Machine-learning estimates, not calculations

Calculations on the Ti_Hf-Ni_i pair in monoclinic HfO2 with ML-predicted HSE06 yield a fixed-charge binding energy (q = +3) of 0.43 eV.
With ML-HSE06, we obtain for fluorine replacing a nitrogen atom paired with sulfur replacing a nitrogen atom in wurtzite GaN (space group P63mc) a defect-pair binding energy for F_N(+2) + S_N(+1) → F_N–S_N(+3) of -0.79 eV.
With ML-predicted HSE06, we obtain for the Nb_In–V_In complex [-1] in In2O3 (bixbyite) a kinetic barrier to long-range diffusion of 3.15 eV.
Calculations on B on Zr's site next to Cu on Zr's site in monoclinic ZrO2 with ML-predicted HSE06 (remark: shallow levels aren't counted) yield a thermodynamic +1/0 level above the valence band of 0.76 eV.
With ML-estimated HSE06, we obtain for a complex of a Cd_C substitution and substitutional Sc on the Si sublattice in 4H-SiC a fixed-charge binding energy (q = -1) of 0.8 eV.
With estimated HSE06, we obtain for the W_Al-C_i pair in corundum (Al2O3) a binding energy (attraction positive) for W_Al(+2) + C_i(+1) → W_Al–C_i(+3) of 0.05 eV.
Calculations on one C atom in place of a host N atom paired with substitutional Mg on the Si site at nearest-neighbour distance in β-Si3N4 with ML-HSE06 yield a binding energy of the +2 complex of 2.73 eV.
With ML-predicted HSE06, we obtain for the nearest-neighbour configuration of interstitial Cu and one Ca atom in place of a host Si atom in alpha-quartz SiO2 (space group P3221) a pair binding energy at total charge +1 of 2.85 eV.